Estimates from a network trained on simulations for known or invented materials.

CaO (P6_3/mmc), (0001) surface plane, from the bulk band edges; ML-HSE06; ionisation energy 5.13 eV
Ca2ZrSe4 (P21/m), (10-1) surface, from the bulk band edges; ML-r²SCAN+rVV10; ionisation energy 4.81 eV
AgHgAlTe3 (Cm), (010) surface plane, from the bulk band edges; ML-r²SCAN+rVV10; ionisation energy 4.97 eV
C2H4N6O4 (P-1), (010) surface plane, from the bulk band edges; ML-r²SCAN+rVV10; ionisation energy 7.03 eV
Ba2SnO4 (I4/mmm), (001) surface plane, from the bulk band edges; ML-HSE06; ionisation energy 4.68 eV
GdCrO3 (P31m), (2-1-13) surface plane, from the bulk band edges; ML-HSE06; ionisation energy 6.31 eV
ordered Mg0.375Cd0.625Sb (P1), (1-10) surface plane, from the bulk band edges; ML-r²SCAN+rVV10; ionisation energy 4.78 eV
Mg2GaPN4 (Pmn2_1), (120) surface plane, from the bulk band edges; ML-r2SCAN; ionisation energy 4.65 eV
K4CeY3S8 (R-3m), (01-18) surface plane, from the bulk band edges; ML-r²SCAN+rVV10; ionisation energy 3.20 eV
Y2PtO5 (C2/m), (001) surface plane, from the bulk band edges; ML-r2SCAN; ionisation energy 5.29 eV
KBaPaO4 (I4mm), (112) surface plane, from the bulk band edges; ML-r2SCAN; ionisation energy 4.43 eV
NaS3 (R-3m), (11-20) surface plane, from the bulk band edges; ML-HSE06; ionisation energy 5.45 eV
InP2O2N3 (Cm), (10-1) surface plane, from the bulk band edges; ML-r2SCAN; ionisation energy 6.50 eV
double perovskite Ba2CoWO6, (100) surface plane, from the bulk band edges; ML-HSE06; ionisation energy 3.96 eV
AgTaS3 (Pnma), (010) surface, from the bulk band edges; ML-r²SCAN+rVV10; ionisation energy 5.73 eV
CaSiAs2S6 (P-1), (10-1) surface plane, from the bulk band edges; ML-r2SCAN; ionisation energy 5.95 eV
NbO(PO4) (P-4m2), (001) surface, from the bulk band edges; ML-HSE06; ionisation energy 9.88 eV
BP (P6_3mc), (11-20) surface plane, from the bulk band edges; ML-r2SCAN; ionisation energy 5.15 eV
CaCoP4O12 (C2/c), (11-1) surface plane, from the bulk band edges; ML-HSE06; ionisation energy 8.62 eV
Ba5Hf2Al6GeO20 (P21), (100) surface, from the bulk band edges; ML-r2SCAN; ionisation energy 5.42 eV
LuBiV2O8 (I-4m2), (100) surface, from the bulk band edges; ML-r2SCAN; ionisation energy 7.73 eV
YMgNpO6 (P-31c), (11-22) surface plane, from the bulk band edges; ML-HSE06; ionisation energy 7.82 eV
SrCaCrF7 (P2/c), (10-1) surface, from the bulk band edges; ML-r²SCAN+U; ionisation energy 7.25 eV
RbCu5S3 (Pmma), (311) surface plane, from the bulk band edges; ML-r²SCAN+rVV10; ionisation energy 4.03 eV